README: all listed values are machine-learned estimates of what the stated method would give and should not be cited as calculations or measurements. Some random noise has been added.

Checked the ML-HSE06 binding energy (neutral defects, energy cost of separating the pair) for a tantalum–strontium defect pair (Ta_i–Sr_Ge) in zinc-blende SiGe (F-43m, ordered mixed crystal) and got 2.56 eV.
Going by ML-HSE06, the total binding energy (energy released on assembling the neutral cluster from isolated neutral defects) for a complex of one vacancy and two Sn and one S on adjoining lattice sites in elemental silicon (Si) should be about 4.79 eV.
When Ba on Si's site next to S on Si's site in diamond cubic Si (Fd-3m) is treated with ML-HSE06, the binding energy (neutral pair from neutral constituents, positive if bound) is about 3.3 eV.
Within ML-r2SCAN+rVV10, the impurity-modified work of separation for an overlayer of antimony(0001) on Re-terminated rhenium diboride (0001) (rhenium diboride type) with 3.4e14 nitrogen atoms per square centimetre at the buried interface (remark: this method has passed no lab check, and failed one on pairs that react) comes to about 1.3 J/m².
With exchange and correlation described by ML-r2SCAN+rVV10, the relaxed film-substrate work of separation for Ta-terminated Ta2AlC(0001) (211 MAX type) coated with silver(001), with 1.3e15 hydrogen atoms per square centimetre at the boundary (remark: this method has passed no lab check, and failed one on pairs that react) is about 1.4 J/m².
[ML-r2SCAN+rVV10] The relaxed work of separation for cadmium(0001) in contact with hafnium oxide (001) (tetragonal zirconia structure) across an interface containing an amount of chromium equivalent to 0.92 ML (remark: this method failed a lab check: a work of adhesion's change between two substrates) is about 1.6 J/m².
The ML-r2SCAN best-site segregation energy (interface minus semiconductor interior) for the nitrogen-on-Ge substitution at the interface between niobium disilicide (CrSi2 type) and germanium(110) (remark: an idealized interface) is -2.4 eV.
Question: For a defect pair of a calcium dopant on a germanium site and a hafnium interstitial (Ca_Ge–Hf_i) in quartz-type germania, what is the binding energy (positive if they attract) (between neutral defects) in ML-HSE06? Answer: 8.1 eV.
As for arsenic occupying one Ge site at the interface of trinickel silicide on germanium(110) (remark: an idealized interface), the interfacial segregation energy with ML-r2SCAN comes out at -1.5 eV.
ML-r2SCAN | aluminum at a site normally held by Si where niobium-tin (relaxed from COD 1523423) meets silicon(100) (remark: an idealized interface) | dopant segregation energy (best interface site relative to the semiconductor interior, negative if the interface is preferred) | -1.02 eV
The ML-HSE06 result for the E_bind for neutral defects (> 0 is attractive) of the (B_Si + La_Si) complex in Si is about 1.5 eV.
The binding energy (> 0 is attractive) for neutral pair from neutral constituents obtained with ML-HSE06 for a B–Cu defect pair (BSi–CuSi) in zinc blende SiGe (long-range-ordered alloy) is 0.2 eV.
In the case of molybdenum(110) bonded to Mo-terminated strontium molybdate(IV) (001) (cubic perovskite type) with 3.2 carbon atoms per square nanometre in between (remark: not checked against measurements), the relaxed work of separation (cost per unit area of detaching the film, with the impurity on the more favourable face) from ML-r2SCAN is 1.6 J/m².
The ML-r2SCAN number for the bulk-to-interface segregation energy of interstitial hafnium at the interface of silicon(100) with an overlayer of ditantalum silicide (remark: an idealized interface) is -2.31 eV.
Next is the thulium/SiGe(100) heterointerface hosting a single tin atom replacing Si (remark: an idealized interface), where ML-r2SCAN puts the segregation energy (best interface site versus semiconductor bulk, negative values favour pile-up) at about -0.28 eV.
For a S–Ag defect pair (S_Ge–Ag_i) in diamond-cubic germanium, ML-HSE06 gives the binding energy (positive if they attract) (between neutral defects) as about 1.4 eV.
Based on ML-r2SCAN+rVV10, the interfacial work of separation (both surfaces relaxed, impurity retained by the one that binds it more strongly) for the tin(100)/Co-terminated cobalt monosilicide (111) (FeSi type) interface after the addition of an amount of chlorine equivalent to 1.29 ML (remark: this method has passed no lab check, and failed one on pairs that react) is estimated at 1.14 J/m².
For interstitial zirconium at the boundary between SiGe(100) and a film of niobium disilicide (remark: an idealized interface), the dopant segregation energy (best interface site relative to the semiconductor interior, negative if the interface is preferred) at the ML-r2SCAN level of theory is -1.82 eV.
